ML estimates for real and hypothetical materials

iron rhodium silicide Fe64RhSi63 in Pm-3m, no. 221, (111)-oriented surface
functional: ML-DFT-r2SCAN
specific surface energy: 2.03 J m⁻²

AtS in P-1, no. 2
functional: ML-r2SCAN+rVV10
electron effective mass: 0.57 mₑ